Estimates from a network trained on simulations for known or invented materials (not calculations):

| Crystal | Theory | Electron barrier height [eV] |
|---|---|---|
| AgMg(110) on a NaCl(110) (rock salt structure) substrate | ML-r2SCAN+rVV10 with HSE06 band edges | 2.1 |